Predictions of a model fitted to DFT.

Al2FeLa6 (space group No. 189) / ML-DFT-r2SCAN / minimum unscreened plasma energy over polarizations: 1.65 eV